Surrogate-model predictions

Within estimated r2SCAN, the Cl_P-V_P pair [+1] in InP [F-43m] (zinc-blende) is found to have a diffusion barrier of 2.21 eV.
Si atom at an interstitial site [0] in WSe2 (bulk 2H) was studied in ML-estimated HSE06, where its hopping barrier for long-range diffusion equals 0.91 eV.